Learned estimates of DFT results for real and hypothetical materials (not simulated directly):

Calculations on antisite phosphorus on the nitrogen sublattice (P_N) in Be2N3P (Imm2) with ML-r2SCAN+rVV10 with HSE06 band edges (remark: further charges may be stable) yield a (+/0) charge transition level above the VBM of 1.14 eV. With ML-r2SCAN+rVV10, we obtain for monolayer α-In2Se3 (octahedral In down)/IrO2(110) an unrelaxed interfacial cleavage energy of 0.96 J/m^2. Calculations on monolayer phosphorene/Pd(110) with ML-r2SCAN+rVV10 yield an unrelaxed interfacial cleavage energy of 3.29 J/m^2. With ML-r2SCAN, we obtain for TlY3 (0001) (P6_3/mmc) a workfunction of 3.47 eV. Calculations on a-Y0.42Si0.38La0.2O0.972N0.479 with ML-r2SCAN (remark: a learned potential made the glass) yield an estimated bandgap with tail states of 3.16 eV. Calculations on a ZrIr3 contact on ZnSe(001) with ML-r2SCAN with HSE06 band edges (remark: this method failed a lab check) yield an n-type Schottky barrier of 1.13 eV. With ML-r2SCAN+rVV10, we obtain for a-AlO1.327N0.115 (remark: a learned potential made the glass) a volumetric mass density of 3.17 g/cc. With ML-r2SCAN+rVV10, we obtain for Sr4P2O(001) with a Mg2GeO4(110) overlayer (remark: this method failed a lab check) an interfacial work of separation of 1.70 J/m^2. With ML-r2SCAN with HSE06's shift, we obtain for amorphous Si57B30Al13 oxide (remark: a learned potential made the glass; this method failed a lab check) an estimated Tauc gap of 7.60 eV. With ML-r2SCAN, we obtain for Ti in Ni at 800 K a grain boundary segregation free energy of -0.38 eV. Calculations on In3H19C12N11O7 (P6_3/mmc) with ML-r2SCAN+rVV10 yield an estimated bandgap of 0.00 eV. With ML-r2SCAN+rVV10, we obtain for a dilute fluorine substitutional (F_C) in carbon (P6_3/mmc) a solution energy referenced to the solute's elemental chemical potential of 4.60 eV. Calculations on a-(SiO2)0.59(SrO)0.41 with ML-r2SCAN+rVV10 (remark: a learned potential made the glass) yield an energy of formation of -3.17 eV per atom. Calculations on a fluorine atom occupying an oxygen lattice site (F_O) in CuNi3O4 (I4/mcm) with ML-HSE06 (remark: further charges may be stable) yield a (0/−) charge transition level above the VBM of 2.11 eV. With ML-HSE06, we obtain for NpTe4Tl3 (Cmmm) an estimated bandgap of 0.00 eV. Calculations on Ga2KO8SbTi (P-1) (T = 300 K) with ML-r2SCAN yield a phonon thermal conductivity of the isotopically pure crystal of 3.07 W m-1 K-1.